Estimates, from a fitted model

Table. ML-estimated thermal conductivity [W m⁻¹ K⁻¹].
RbScSe2: 1.99
Ag0.5Rb0.5GaTe2: 0.68
As4 Mn3 S12 Sm2: 0.95
Cu1 O1 Se1 Ti1: 1.87
Ag4 K1 Se3: 0.338
Ba1 P1 Se4 Tl1: 0.58
Ga1 O4 V1: 3.86
CrAsRu: 6.4
In2TeS4: 1.05
Br4 Cl9 Pb2 Sc3: 0.88
Ce3.9La0.1RuS8: 1.10
Br1 O4 Re3: 5.3
Li3Zn7Sb3S15: 1.59
Na3Re9Sb12As: 4.32
Ba3Sb2Zn0.37Cd0.63O9: 1.99
Ba1 Lu6 O10: 2.82
Al2Cd3C6O18: 2.44
Cd1 Sb2 Si1: 4.68
Ag1 Cd1 F1 Se1: 0.87
Ga2 Os1: 7.7
BiTe0.7S0.3: 0.56
P9I17: 1.38
Br12 Cd1 Sn4 Tl2: 0.315
Co3 K2 S4: 2.42